Calculated results with some random noise added

- hexagonal GaN, iron at a gallium site beside carbon in place of one nitrogen atom: approximate HSE06 transition level above valence band (0/-1) 1.39 eV
- YOF (space group R-3m), Au interstitial [+1], rhombohedral: approximate r2SCAN migration barrier (within the (0 0 1) plane) 1.77 eV
- 4H-SiC, interstitial H immediately neighbouring an extra H atom between lattice sites: approximate HSE06 pair binding energy at total charge -2 -0.26 eV
- zinc-blende GaAs (space group F-43m), Si_Ga-H_i pair: approximate HSE06 neutral-state association energy 2.27 eV
- o-HfO2 (space group Pca21), Sr replacing a Hf atom next to Sr on the Hf site: approximate HSE06 (remark: the host may rearrange around Sr_Hf–Sr_Hf(+2); the host may rearrange around Sr_Hf(+1)) binding energy (attraction positive) for Sr_Hf(+1) + Sr_Hf(+1) → Sr_Hf–Sr_Hf(+2) 0.1 eV
- diamond, Al substituting for C with S on the C sublattice as its nearest neighbour: approximate HSE06 charge-conserving binding energy for Al_C(-1) + S_C(+1) → Al_C–S_C(0) 0.46 eV
- rutile SnO2, Al_Sn-V_O pair: approximate HSE06 binding energy of the neutral pair 2.35 eV
- monoclinic ZrO2 (space group P21/c), substitutional Ti on the Zr site and Ge on the Zr sublattice on neighbouring sites: approximate HSE06 (remark: the host may rearrange around Ge_Zr–Ti_Zr(+2); the host may rearrange around Ti_Zr(+2)) binding energy evaluated at the host's own trapped hole's level -0.08 eV
- BN (space group P63/mmc), Au migration by the interstitial mechanism, hexagonal, charge +1: approximate r2SCAN rate-limiting migration barrier (within the (0 0 1) plane) 0.11 eV
- HfSiO4 (space group I41/amd), nearest-neighbour pair of Si occupying one Hf site and Si substituting for Hf: approximate HSE06 binding energy of the -2 complex 3.45 eV
- quartz (SiO2) (space group P3221), Hf in place of one Si atom beside Hf on the Si site: approximate HSE06 defect-pair binding energy for Hf_Si(0) + Hf_Si(0) → Hf_Si–Hf_Si(0) 0 eV